# Surrogate-model predictions (not first-principles results)

[ML-r2SCAN+rVV10] As2 Si2 Te5 (P-3m1): hole mass = 0.193 m_e
[ML-r2SCAN+U] Ag4 F21 Na8 V3 (F-43m): hole mass = 26.0 m_e
[ML-r²SCAN] Ag1 Cr1 S4 Ti1 (P-1): hole mass = 0.61 m_e
[ML-r²SCAN] Al3 Cd2 Er3 O13 Zn2 (P-1): hole mass = 3.8 m_e
[ML-r2SCAN+U] CdVF5·2H2O (Imma): hole mass = 16.5 m_e
[ML-r2SCAN+rVV10] Bi2 Ca3 Te6 (R-3m): hole mass = 0.61 m_e
[ML-r2SCAN+U] Rb3MoF8 (P-1): hole mass = 26.7 m_e
[ML-r²SCAN] Ge2 Hf3 O12 Si1 (P21/m): hole mass = 4.0 m_e
[ML-r2SCAN+rVV10] Cl6 Cr1 Tl1 V1 (P-31c): hole mass = 9.4 m_e
[ML-r²SCAN] Cs1 K1 O4 Pb1 Ti1 (R3): hole mass = 3.7 m_e
[ML-r2SCAN+rVV10, without spin-orbit coupling, averaged at 300 K, over all directions] germanium disulfide (P2/m): mean hole mass = 1.48 mₑ
[ML-r2SCAN+rVV10] K1 Pu1 Se3 Sn1 (P21/m): hole mass = 1.85 m_e
[ML-r²SCAN] calcium hafnium sulfide (C2/m): hole mass = 0.81 m_e
[ML-r2SCAN+rVV10] cesium hexabromoplatinate (Fm-3m): hole mass = 2.35 m_e
[ML-r²SCAN] Mn1 O15 Sr9 Ti2 (R3): hole mass = 10.3 m_e
[ML-r2SCAN+rVV10] Cd1 Fr2 S2 (Ibam): hole mass = 2.58 m_e
[ML-HSE06 with spin-orbit coupling where it matters, averaged at 300 K, over all directions] Cs8KYZr3As8 (C2): mean hole mass in HSE06 = 1.26 mₑ
[ML-r²SCAN] Hf1 La4 Mo1 Pd2 Te10 (I-4): hole mass = 0.93 m_e
[ML-r²SCAN] BaSr2Al2O6 (I4mm): hole mass = 1.28 m_e
[ML-r²SCAN] Bi1 Li1 O5 Sn1 (C2/c): hole mass = 3.6 m_e
[ML-r²SCAN] Ba4 F10 Pb1 (I4/mmm): hole mass = 5.1 m_e
[ML-r2SCAN+U] Al2 Cu1 Fe4 O13 V2 (Pna21): hole mass = 13.4 m_e
[ML-r²SCAN] As3 Fr1 In1 O17 Pr1 S2 (P2): hole mass = 14.2 m_e
[ML-r2SCAN+rVV10] Ga1 Ge1 P1 (P3m1): hole mass = 0.32 m_e
[ML-r2SCAN+rVV10] As1 K3 Se4 (Pnma): hole mass = 2.33 m_e
[ML-r2SCAN+rVV10] Ac5 La1 P6 (C2/m): hole mass = 0.41 m_e
[ML-r2SCAN+rVV10] Be1 Cl4 Ga1 K1 (P21/m): hole mass = 1.72 m_e
[ML-r2SCAN+rVV10] Cs6 Na5 Rb4 Sb5 (P21): hole mass = 3.9 m_e
[ML-r2SCAN, averaged at 300 K, over all directions] C1 Cl3 Cs4 N1 O1 (I4mm): mean hole mass = 8.4 mₑ
[ML-r2SCAN+rVV10] Cl6 Cs2 La1 Rb1 (C2/m): hole mass = 7.3 m_e
[ML-r²SCAN] B8 La9 Na3 O27 (P-1): hole mass = 8.4 m_e
[ML-r²SCAN] NaUWO4(SeO4) (I-4): hole mass = 16.3 m_e